Surrogate-model predictions

compound	space group	system	theory	remark	result
HfZrO4	Pc	complex of substitutional Br on the O sublattice and Ti substituting for Zr, an ordered alloy	ML-predicted HSE06	-	binding energy of the neutral pair 2.11 eV
h-BN	-	Ga_B substitutional defect directly beside substitutional F on the N site	ML-estimated HSE06	-	defect-pair binding energy for F_N(0) + Ga_B(-1) → F_N–Ga_B(-1) 3.29 eV
Ag	Fm-3m	Br_Ag–V_Ag pair, fcc	surrogate r2SCAN	-	activation energy for migration 0.64 eV
β-Ga2O3	-	complex of As at an O site and N at an O site	ML-estimated HSE06	-	pair binding energy for a Fermi level at mid-gap 1.7 eV
zinc-blende SiGe	F-43m	vacancy left by a missing Si atom as a nearest neighbour of the Al_Ge substitutional defect, an ordered alloy	ML-predicted HSE06	shallow levels aren't counted	E(+1/0) − E_VBM 0.1 eV
rock-salt MgO	-	Mn interstitial [+3]	ML-estimated r2SCAN	-	diffusion barrier 0.9 eV
silicon (Si)	-	interstitial vanadium diffusion, charge state +1	ML-estimated r2SCAN	-	migration barrier 1.19 eV
4H-SiC	-	nearest-neighbor pair of an extra, interstitial beryllium atom and an arsenic atom occupying a silicon site	ML-predicted HSE06	shallow levels aren't counted	thermodynamic charge transition level (+3/+1) from the valence band 1.32 eV
wurtzite AlN	P63mc	P on Al's site next to interstitial Be	ML-predicted HSE06	-	reaction energy gain for P_Al(-2) + Be_i(0) → P_Al–Be_i(-2) 2.11 eV
B4 ZnO	-	Cl atom occupying an O site next to a Ga atom occupying an O site	ML-predicted HSE06	-	binding energy of the neutral pair 2.11 eV
ZrSiO4	I41/amd	lanthanum at a zirconium site paired with a Sr_Si substitution	ML-predicted HSE06	-	complex binding energy for total charge 0 0.65 eV
antiferrodistortive SrTiO3	-	1NN complex of one Ta atom in place of a host Sr atom with a single H interstitial	ML-estimated HSE06	-	binding energy of the neutral pair 0.26 eV